| crystal | space group | method | remark | result |
|---|---|---|---|---|
| Pd2Ca3Sr6Ba3Se4 | Pmmm | ML-r²SCAN+rVV10 | - | predicted E_g 0.00 eV |
| Zr2CuNiBRu | I4/mmm | ML-DFT-r2SCAN | - | Drude plasma energy ħΩ_p 3.19 eV |
| Ti2ZrScAs2(112) surface | I4mm | ML-DFT-r2SCAN | - | specific surface energy 1.57 J/m² |
| TcSr2LiO6 | Pnnm | ML-DFT-HSE06 | - | predicted E_g 2.33 eV |
| amorphous Sn33Si37Te30 | - | ML-r²SCAN+rVV10 | a learned potential made the glass | E-modulus 41.7 GPa |
| Hg2SiTe4(102) surface | I-4 | ML-r²SCAN+rVV10 | - | ionisation energy 5.27 eV |
| 2L-Pb5S2I6 | - | ML-r²SCAN+rVV10 | this method failed a lab check | work of separation W_sep 0.220 J/m² |
| Na2Ge4O9 | C2/m | ML-DFT-r2SCAN | - | predicted E_g 3.58 eV |